According to ML-r²SCAN+rVV10, averaged at 300 K, ordered Cd₀.₇₅Zn₀.₂₅Se [I4̄2m, #121] has an avg. mh* of 0.72 m_0. According to ML-DFT (r2SCAN), Ag₃F₆Li₉Te₈V₂ [P1̄, #2] has a formation energy per atom of -1.59 eV per atom. According to ML-DFT (r2SCAN), RuS₆V₃ [P1̄, #2] has a formation energy per atom of -1.03 eV per atom. According to ML-hybrid DFT (HSE06), GaGd₂O₆Sc [P2₁/c, #14] has an ε(0) of 22.6. At the ML-r²SCAN+rVV10 level, Hg2CdTe2Se [Cmc21] (remark: without LO-TO splitting) shows an ω_max(Γ) of 180 cm-1. At the ML-hybrid DFT (HSE06) level, Mg₄Nb₂O₁₃Zr₂ [P1, #1] shows a predicted VBM–CBM gap of 5.05 eV. According to ML-DFT (r2SCAN), Ba₂MoO₆Ta [Fm3̄m, #225] has a shear modulus μ of 100 GPa. At the ML-HSEsol level, Cs₅Te₃ [I4/m, #87] (remark: without LO-TO splitting) shows an ω_max(Γ) of 144 cm-1.